Machine-learning estimates, not calculations

At the ML-estimated r²SCAN+rVV10 level, R-3m SmSI(0001) on P-3m1 Sm2O2S(0001) shows a work of separation of 0.34 J/m². At the ML-estimated r²SCAN+rVV10 level, Hf-terminated orthorhombic perovskite-structured SrHfO3(101) with a Hf(0001) overlayer (remark: this method failed a lab check: a work of adhesion's change between two substrates) shows a work of separation of 1.98 J/m². At the ML-estimated r²SCAN+rVV10 level, Nb3Pt(100) [Pm-3n] on a NiGe(011) [Pnma] substrate shows a work of separation of 3.93 J/m². According to ML-estimated r²SCAN+rVV10, CoAl(111) [Pm-3m] on a CuAu(110) [P4/mmm] substrate has a work of separation of 3.35 J/m². At the ML-estimated r²SCAN+rVV10 level, Pm-3m Ti3AlC(100) on I41/amd Mo2N(100) shows a work of separation of 5.25 J/m². According to ML-estimated r²SCAN+rVV10, PdHg(101) [P4/mmm] on a Mg(0001) [P63/mmc] substrate has a work of separation of 2.01 J/m². At the ML-estimated r²SCAN+rVV10 level, FeSn(10-10) [P6/mmm] on a Cr3C(001) [Pnma] substrate shows a work of separation of 3.79 J/m². At the ML-estimated r²SCAN+rVV10 level, I4/mmm HfH2(101) on Pmmn CuTe(001) shows a work of separation of 0.81 J/m².